Values estimated by a neural network for known or invented materials

Ca3Rh8Pt (space group R-3m)
functional: ML-r2SCAN meta-GGA
ωp,max: 4.3 eV

YSi3 (space group I4/mmm)
functional: ML-r2SCAN meta-GGA
ωp,max: 4.8 eV

Sc6InNi4As5 (space group Pc)
functional: ML-r2SCAN meta-GGA
ωp,max: 2.2 eV

LaPtCu2Ga2 (space group Cmmm)
functional: ML-r2SCAN meta-GGA
ωp,max: 6.0 eV

Fe3Au13 (space group Amm2)
functional: ML-r2SCAN meta-GGA
ωp,max: 4.4 eV

Ti10Al8SiC6 (space group P42/mmc)
functional: ML-r2SCAN meta-GGA
ωp,max: 2.9 eV

La8Th2Ga4WN8 (space group I4/mmm)
functional: ML-r2SCAN meta-GGA
ωp,max: 2.9 eV

Na12Y6Si5N2 (space group R-3m)
functional: ML-r2SCAN meta-GGA
ωp,max: 2.2 eV

Sr5La10Mg6 (space group Pmn21)
functional: ML-r2SCAN meta-GGA
ωp,max: 1.5 eV

Nb4ZnC3 (space group P63/mmc)
functional: ML-r2SCAN meta-GGA
ωp,max: 2.0 eV

Ti5Mn4Cu (space group P4/mmm)
functional: ML-r2SCAN meta-GGA
ωp,max: 4.4 eV

Ca3Ti8NiRu10 (space group P1)
functional: ML-r2SCAN meta-GGA
ωp,max: 3.4 eV